Surrogate-model predictions

Calculations on a cobalt atom at an interstitial site paired with an extra, interstitial gallium atom in wurtzite GaN (P63mc) with surrogate HSE06 yield a complex binding energy with E_F at the valence band's top of -2.06 eV. Calculations on Y on In's site next to a vacancy of As in CuAu-I ordered InGaAs2 (P-4m2) (an ordered alloy) with ML-HSE06 yield a pair binding energy for a Fermi level at the conduction band's bottom of 0.24 eV.